compound; space group; system; method; percentage contribution of tunneling to thermal conductivity
Na3LiLa8Os4O24; P21/c; temp. 300 K; ML-r2SCAN meta-GGA; 19
BaGa12O19; P63mc; temp. 300 K; ML-r2SCAN meta-GGA; 20
SrBe2Al2ZnPt4S11; P212121; temp. 300 K; ML-r2SCAN meta-GGA; 13
BiFeSiO6; P-31c; temp. 300 K; ML-r2SCAN+U; 3
MgGe(AlO3)2; R-3; temp. 300 K; ML-r2SCAN meta-GGA; 3
Cs2O2; P-62m; temp. 300 K; ML-r2SCAN meta-GGA; 16
RaNiP2O7; P-1; at 300 K; ML-r2SCAN+U; 12
Y2SnTe4; C2/m; temp. 300 K; ML-r2SCAN+rVV10; 12
AuZn2GaTe4; I-42m; temp. 300 K; ML-r2SCAN+rVV10; 4
La3WO6; R-3; at 300 K; ML-r2SCAN+U; 6
AgAlZrS4; Imma; temp. 300 K; ML-r2SCAN meta-GGA; 19
SnMg2Ti2O8; P-1; temp. 300 K; ML-r2SCAN meta-GGA; 8
ZnS2O6Cl2; P-3; temp. 300 K; ML-r2SCAN+U+rVV10; 16
SrSnSi2O7; Cmcm; temp. 300 K; ML-r2SCAN meta-GGA; 11
Ca2MgAs2; Cmc21; temp. 300 K; ML-r2SCAN+rVV10; 5
FeW2O6; P-1; temp. 300 K; ML-r2SCAN+U; 5
Ga3BSb4; P-4; at 300 K; ML-r2SCAN meta-GGA; 0
Ti2In4HgO10; P4mm; temp. 300 K; ML-r2SCAN+U; 18
Ba3Ra3Mn6Co4O29; P-3; temp. 300 K; ML-r2SCAN+U; 13
NaAgF4; I4/mcm; temp. 300 K; ML-r2SCAN meta-GGA; 17
Th4Ga3Ge2C3N7; P21/m; temp. 300 K; ML-r2SCAN meta-GGA; 8
BaCeAgSe2S; Cmcm; temp. 300 K; ML-r2SCAN+rVV10; 7
MgCuP2O7; P1; at 300 K; ML-r2SCAN+U; 7
Bi2Pt2O7; Fd-3m; temp. 300 K; ML-r2SCAN meta-GGA; 7
PbFeO(AlO3); Pnma; temp. 300 K; ML-r2SCAN+U; 8
perovskite KFeF3; -; temp. 300 K; ML-r2SCAN+U; 20
Pu3CuSnS7; P63; temp. 300 K; ML-r2SCAN meta-GGA; 10
CdMn2S3; Cc; at 300 K; ML-r2SCAN meta-GGA; 2
TmHfCrS5; Pnma; temp. 300 K; ML-r2SCAN meta-GGA; 7
Li3SrHfN3; R-3; temp. 300 K; ML-r2SCAN meta-GGA; 10
In3AlP4; I-42m; at 300 K; ML-r2SCAN meta-GGA; 0
Ba5SrCuGe2O9; P2; temp. 300 K; ML-r2SCAN meta-GGA; 33